PtSn4/4H-SiC(000-1) Schottky contact
functional: ML-DFT-r2SCAN
interface energy: 1.59 J m-2